Predictions of a model fitted to DFT for possibly hypothetical materials (not calculations)

Compound  Symmetry  Method  Effective mass of holes [m_e]
ZnTeO4  No. 15  ML-r2SCAN+rVV10  3.3
C14H18N4O2  P-1  ML-r2SCAN+rVV10  7.5
BeCd2NiPdPbO8  No. 12  ML-r2SCAN+U  2.44
CaVO2(PO4)  Pm  ML-r2SCAN  4.5
Rb2PdCl2F4  No. 139  ML-r2SCAN  3.10
Lu2Mg2HgTe6 (lutetium magnesium mercury telluride)  No. 12  ML-r2SCAN+rVV10  0.43
AcInF6 (actinium indium fluoride)  No. 5  ML-r2SCAN+rVV10  5.8
Ag3ScF6 (silver scandium fluoride)  No. 182  ML-r2SCAN  13.3
Ba3Ti2MoO9 (barium titanium molybdenum oxide)  No. 12  ML-r2SCAN  3.08
KGaSi3O8 feldspar  No. 2  ML-r2SCAN  9.8
BiSc3O6 (bismuth scandium oxide)  No. 206  ML-r2SCAN+rVV10  1.74
CuNiRhF6  P42nm  ML-r2SCAN+U  9.7